# Values estimated by a neural network for real and hypothetical materials

When BaYGa2 [P4/mmm] is calculated with ML-r2SCAN meta-GGA, the localized surface plasmon resonance quality factor −ε1/ε2 at 633 nm is 0.15.